Crystal; Symmetry; Theory; Surface energy [J/m2]
GaAgS2(11-20); P3m1; ML-DFT-r2SCAN; 0.24
RhTi2Mg4CsO10(01-1); P-1; ML-DFT-r2SCAN; 0.71
LaSI(001); Pbca; ML-r2SCAN+rVV10; 0.25
Pd4CoTi5(001); P4/mmm; ML-DFT-r2SCAN; 1.85